Machine-learning estimates, not calculations

| Formula | Functional | Remark | W_sep [J m⁻²] |
|---|---|---|---|
| hexagonal Os(10-11)/trigonal Ta2N(0001) | ML-estimated r²SCAN+rVV10 | - | 7.3 |
| cubic ZrIr3(110)/cubic VFeSb(110) | ML-estimated r²SCAN+rVV10 | this method failed a lab check: work of separation | 4.74 |
| tetragonal MgGeP2(001)/tetragonal Cu2S(101) | ML-estimated r²SCAN+rVV10 | - | 0.92 |
| triclinic Ca2V2O7(001)/trigonal SrGeTeO6(0001) | ML-estimated r²SCAN+rVV10 | - | 0.69 |
| P6/mmm LaGa2(0001) on Ama2 Sr2GeSe4(010) | ML-estimated r²SCAN+rVV10 | this method failed a lab check: work of separation | 2.2 |
| rhombohedral Ba2PCl(0001)/cubic ZrO2(111) | ML-estimated r²SCAN+rVV10 | - | 0.43 |
| Fm-3m Rh(110) on I41/amd SrCu2O2(101) | ML-estimated r²SCAN+rVV10 | this method failed a lab check: work of separation | 1.61 |
| Im-3m V(110) on P63mc GaN(11-20) | ML-estimated r²SCAN+rVV10 | this method failed a lab check: work of separation | 3.54 |